## R-3m GeSb2Te4(0001) on R-3m CuGaO2(01-12)
ML-r2SCAN+rVV10 with HSE06 band edges results
valence band discontinuity ΔE_v (positive if higher in GeSb2Te4): 0.98 eV